Estimates for ideal, clean interfaces

With ML-predicted r2SCAN+rVV10, we obtain for Pm-3m MgPd(110) on P4/mbm Mo3B2(110) a work of separation of 3.83 J/m2.

With ML-predicted r2SCAN+rVV10, we obtain for HfMo₂(110) on top of Cs(110) a work of separation of 0.94 J/m2.

With ML-predicted r2SCAN+rVV10, we obtain for ZrGe₂(010) on top of fcc Co(100) a work of separation of 3.67 J/m2.

Calculations on Sc₅Ge₃(10-10) on top of Nb₅Se₄(100) with ML-predicted r2SCAN+rVV10 yield a work of separation of 1.25 J/m2.

Calculations on PtTe(0001) on top of Ti₂AlN(10-10) with ML-predicted r2SCAN+rVV10 yield a work of separation of 1.09 J/m2.

Calculations on ScPt₃(100) on top of Sc₂C(0001) with ML-predicted r2SCAN+rVV10 yield a work of separation of 4.8 J/m2.

Calculations on Na₂S(110) on top of Ca₄Bi₂O(001) with ML-predicted r2SCAN+rVV10 yield a work of separation of 0.48 J/m2.

With ML-predicted r2SCAN+rVV10, we obtain for V₃Ge(110) on top of Mo₃Ga(100) a work of separation of 5.4 J/m2.

With ML-predicted r2SCAN+rVV10, we obtain for NdMg₂(111) on top of rhombohedral LaAlO₃(0001) (remark: this method failed a lab check: work of separation) a work of separation of 1.43 J/m2.

Calculations on TiIr₃(111) on top of AlF₃(0001) with ML-predicted r2SCAN+rVV10 (remark: this method failed a lab check: work of separation) yield a work of separation of 0.82 J/m2.

With ML-predicted r2SCAN+rVV10, we obtain for Ti₂N(110) on top of NiS(10-11) a work of separation of 4.56 J/m2.

With ML-predicted r2SCAN+rVV10, we obtain for NiAl(110) on LaInO3(010) (orthorhombic perovskite structure) (remark: this method failed a lab check: a work of adhesion's change between two substrates) a work of separation of 2.4 J/m2.

Calculations on LaH₂(111) on top of Be(0001) with ML-predicted r2SCAN+rVV10 yield a work of separation of 2.05 J/m2.

Calculations on trigonal SiO₂(10-10) on top of CaCO₃(10-14) with ML-predicted r2SCAN+rVV10 yield a work of separation of 2.04 J/m2.

With ML-predicted r2SCAN+rVV10, we obtain for Fm-3m Ir2P(111) on Pm-3n Nb3Sn(111) a work of separation of 4.65 J/m2.

With ML-predicted r2SCAN+rVV10, we obtain for tetragonal YSi₂(001) on top of CaAg(001) a work of separation of 1.93 J/m2.

With ML-predicted r2SCAN+rVV10, we obtain for ScPt₃(110) on top of Zr₃O(11-23) a work of separation of 4.83 J/m2.

With ML-predicted r2SCAN+rVV10, we obtain for HfSi₂(001) on top of Mo₃B₂(100) a work of separation of 4.48 J/m2.

Calculations on Cu(100) on top of KLaTe₂(10-14) with ML-predicted r2SCAN+rVV10 (remark: this method failed a lab check: work of separation) yield a work of separation of 1.01 J/m2.

Calculations on LaScO₃(100) on top of InP(110) with ML-predicted r2SCAN+rVV10 yield a work of separation of 1.33 J/m2.

Calculations on Cd(0001)/YSi(010) with ML-predicted r2SCAN+rVV10 (remark: this method has passed no lab check, and failed one on pairs that react) yield a work of separation of 1.54 J/m2.

Calculations on Ir₃Si(101) on top of PtSn₂(111) with ML-predicted r2SCAN+rVV10 yield a work of separation of 2.36 J/m2.

Calculations on Cu₃Au(111)/NaF(110) with ML-predicted r2SCAN+rVV10 (remark: this method failed a lab check: a work of adhesion's change between two substrates) yield a work of separation of 0.58 J/m2.

Calculations on NiGe(011) on top of TmOI(001) with ML-predicted r2SCAN+rVV10 (remark: this method failed a lab check: work of separation) yield a work of separation of 0.35 J/m2.